# Machine-learning estimates for real and hypothetical materials

Sn₅La₁₀Te₁₂O₈ [Pca2₁] was studied in ML-r2SCAN+rVV10, where its isotropic average of the lattice thermal conductivity tensor at room temperature without isotopic disorder (phonon Boltzmann equation, r2SCAN meta-GGA) equals 1.37 W/m·K. the β-Al₁.₂₅In₀.₂₅Ga₀.₅O₃–β-Al₁.₂₅In₀.₅Ga₀.₂₅O₃ heterointerface grown on β-Al₂O₃(010) was studied in an ML model of a dielectric-dependent hybrid with spin–orbit coupling (remark: this method failed a lab check), where its conduction-band offset (second layer minus the first layer) equals -0.44 eV. Within ML-r2SCAN+rVV10, Sn₅SbTe₄ [R3̄m] is found to have a formation energy of -0.21 eV atom⁻¹. Within ML-DFT (r2SCAN), PtAlCo₂ [P4/mmm] is found to have a mean linear CTE at room temperature of 11.0 ppm/°C.